Task: estimate the ML-r2SCAN+rVV10 result for AgGaSSe (C2/m).
Answer: isotopically pure average lattice thermal conductivity at 300 K (r2SCAN, BTE) 0.7 W/m-K

Task: estimate the ML-r2SCAN+rVV10 result for I4/mmm KrF2(101) on R-3 ZnGeO3(0001), fit 2 (remark: this method failed a lab check).
Answer: ideal work of separation (W_sep) 0.5 J/m2

Task: estimate the ML-DFT (r2SCAN) result for Zr5Cu3 (C222).
Answer: estimated bandgap 0.0 eV

Q: What does ML-DFT (r2SCAN) give for Ni2Ga3 on Si(001), with segregated Bi?
A: The interface energy per unit area is 1.1 J/m2.

Q: What does ML-DFT (r2SCAN) give for Ba6BiAl(BO3)6 (P-1)?
A: The effective mass (holes) is 9 m₀.

Q: What does ML-DFT (r2SCAN) give for AgAlTi2O6 (P31m)?
A: The shear modulus G is 42 GPa.

Q: What does ML-r2SCAN+rVV10 give for Cs3AlGeSe5 (Cc)?
A: The enthalpy of formation is -1.1 eV/atom.

Q: What does ML-r2SCAN+U and HSE06 give for P2MoO4 (Pnma)?
A: The static εr is 7.